Estimates only: a machine-learned model predicted what each named method would give, and no value below is a calculation or measurement. Some random noise has been added.

Turning to the Al(111)-on-TiSi2(010) (C49 structure) interface carrying 5.6e14 atoms/cm² of O (remark: this method has passed no lab check, and failed one on pairs that react), the estimated r2SCAN+rVV10 interfacial work of separation (both surfaces relaxed, impurity retained by the one that binds it more strongly) amounts to 1.5 J/m2.
Question: For a defect pair in ZnTe (F-43m) with Ag at an interstitial site next to an extra Hf atom between lattice sites, what is the neutral-pair binding energy in estimated HSE06? Answer: -0.02 eV.
Applied to one Sc atom in an interstitial position at the interface between ZrGe2 and SiGe(110) (remark: an idealized interface), estimated r2SCAN gives the interfacial segregation energy (energy at the preferred interface site, taking the semiconductor interior as zero) as -2.6 eV.
For a system consisting of the Al(001)/B-ended AlB2(0001) (aluminium diboride structure) junction incorporating 1.3e15 N atoms per square centimetre (remark: not checked against measurements), the estimated r2SCAN relaxed work of separation is 0.0 J/m2.
For a system consisting of the first-neighbour pair formed by Mn at an interstitial site and the Pt interstitial in cuprite Cu2O (remark: all defects neutral), the estimated HSE06 pairwise binding energy is 2.50 eV.
Method: estimated HSE06; property: interstitial-to-cluster binding energy; structure: an extra Li atom between lattice sites attached to a monovacancy with one C substituted in its first shell in Ge (remark: all defects neutral); value: 2.4 eV.
We consider one Al atom in place of a host Si atom at the Si(001) face beneath a layer of amorphous In0.8Nb0.2O1.7 (remark: an idealized interface; a learned potential made the glass), for which the estimated r2SCAN segregation energy (minimum dopant energy over interface sites minus its energy within the semiconductor) is -1.20 eV.
At the estimated r2SCAN level, the relaxed film-substrate work of separation for an overlayer of Cu(001) on rutile-type RuO2(100) with B at 0.38 monolayer coverage at the buried interface (remark: not checked against measurements) is 1.25 J/m2.
